At the ML-r2SCAN+rVV10 level, (HfO2)0.796(ZrO2)0.122(SiO2)0.061(La2O3)0.02 glass (remark: a learned potential made the glass) shows an elastic modulus of 140 GPa.
At the ML-r2SCAN+rVV10 with HSE06 band edges level, the cubic barium telluride (100)/hexagonal Sr3GaN3(0001) heterointerface shows a valence band discontinuity ΔEv (positive if higher in BaTe) of 0.13 eV.
At the ML-r2SCAN+U level, a (331)-oriented surface of cubic NiZrF6 (Fm-3m) shows an ionization potential of 8.74 eV.
According to an ML model of a dielectric-dependent hybrid+SOC, β-Ga2O3/β-Al0.5In0.5GaO3 on β-In0.25Ga1.75O3(001) (remark: this method failed a lab check) has a conduction band discontinuity ΔEc (positive if higher in β-Al0.5In0.5GaO3) of 0.06 eV.